# Predictions of a model fitted to DFT for materials that may not exist

When Ca2ZrF8 [C2/m] is calculated with ML-r²SCAN and HSE06, the ion-clamped dielectric constant is 2.22.
When a rhombohedral Al2O3 (01-12)/trigonal SnS2 (0001) heterostructure is calculated with ML-r²SCAN+rVV10 with HSE06 band edges, the valence band offset Ev(Al2O3) − Ev(SnS2) is -0.76 eV.
When tetragonal MoO2 (101) on top of orthorhombic Fe3Al2Si4 (021) is calculated with ML-r²SCAN+rVV10 (remark: this method failed a lab check), the work per unit area to separate the interface into two free surfaces is 2.65 J/m^2.
When Ca1 Ni2 O6 Zn1 [P41212] is calculated with ML-r²SCAN+U, the E_f is -1.46 eV per atom.